| Crystal | Space group | Functional | Ordinary index n_o at 589 nm (E ⊥ c) |
|---|---|---|---|
| Rb2CsSbF6 | R3 | ML-r2SCAN shifted to the HSE06 gap | 1.56 |
| SrNb2O3(AsO4)2 | R-3m | ML-r2SCAN shifted to the HSE06 gap | 2.00 |
| Cd3AsBr2Cl | P4/mmm | ML-r2SCAN+rVV10 shifted to the HSE06 gap | 2.50 |
| silver tin chloride Ag2SnCl6 | P-31m | ML-r2SCAN+U+rVV10 shifted to the HSE06 gap | 1.99 |
| Mg20Te3Se10S5O2 | P4bm | ML-r2SCAN shifted to the HSE06 gap | 2.44 |
| Fr2SO3 | P-3m1 | ML-r2SCAN+rVV10 shifted to the HSE06 gap | 1.72 |
| Rb3Bi intermetallic | P-3c1 | ML-r2SCAN+rVV10 shifted to the HSE06 gap | 2.35 |
| FrCs7C8O8 | I4/mmm | ML-r2SCAN shifted to the HSE06 gap | 1.75 |
| strontium magnesium bromide SrMg2Br6 | P-31m | ML-r2SCAN+rVV10 shifted to the HSE06 gap | 1.83 |
| potassium magnesium lead chloride K3MgPb2Cl9 | P-3m1 | ML-r2SCAN+rVV10 shifted to the HSE06 gap | 1.84 |
| MgRuTeO6 | P-31c | ML-r2SCAN shifted to the HSE06 gap | 2.49 |
| K5HBr4 | P-3c1 | ML-r2SCAN+rVV10 shifted to the HSE06 gap | 1.63 |
| Sr5Bi2OTe | P4/mmm | ML-r2SCAN+rVV10 shifted to the HSE06 gap | 3.21 |
| Mn7Ge4AsSe13 | I-4m2 | ML-r2SCAN+rVV10 shifted to the HSE06 gap | 3.52 |
| potassium antimony hexafluoride | R-3m | ML-r2SCAN shifted to the HSE06 gap | 1.41 |
| K2ZrTe3O12 | R-3m | ML-r2SCAN shifted to the HSE06 gap | 1.82 |
| MgPtSeO6 | P-31c | ML-r2SCAN shifted to the HSE06 gap | 2.32 |
| potassium thallium plutonium fluoride KTlPuF6 | P-31c | ML-r2SCAN+rVV10 shifted to the HSE06 gap | 1.54 |
| calcium lithium phosphide CaLiP | P6_3/mmc | ML-r2SCAN shifted to the HSE06 gap | 3.02 |
| Na3AuS2 | R-3c | ML-r2SCAN+rVV10 shifted to the HSE06 gap | 1.95 |
| thallium yttrium indium chloride TlYIn2Cl6 | R3 | ML-r2SCAN+rVV10 shifted to the HSE06 gap | 2.04 |
| bismuth lithium gallium selenide BiLi2GaSe4 | I-42m | ML-r2SCAN+rVV10 shifted to the HSE06 gap | 3.26 |
| Ni3S(SH)4 | P-3m1 | ML-r2SCAN+U+rVV10 shifted to the HSE06 gap | 2.87 |
| MgIn2P2 | P63/mmc | ML-r2SCAN+rVV10 shifted to the HSE06 gap | 3.88 |
| Cs7Ni3Br13 | I4/mcm | ML-r2SCAN+rVV10 shifted to the HSE06 gap | 1.79 |
| lanthanum manganese magnesium phosphide LaMnMgP2 | P3m1 | ML-r2SCAN shifted to the HSE06 gap | 3.95 |
| lithium scandium molybdenum oxide Li4Sc3MoO8 | R-3m | ML-r2SCAN+U shifted to the HSE06 gap | 2.15 |
| magnesium cobalt oxide MgCoO2 | R-3m | ML-r2SCAN+U shifted to the HSE06 gap | 1.95 |
| ordered Sr0.5Ca0.5Te | R-3m | ML-r2SCAN+rVV10 shifted to the HSE06 gap | 2.55 |
| ordered Cs2Te0.5S0.5 | P4/mmm | ML-r2SCAN+rVV10 shifted to the HSE06 gap | 1.99 |
| Lu4YN5 | I4 | ML-r2SCAN shifted to the HSE06 gap | 3.24 |
| rubidium gadolinium bromide Rb3Gd2Br9 | P-3m1 | ML-r2SCAN+rVV10 shifted to the HSE06 gap | 1.77 |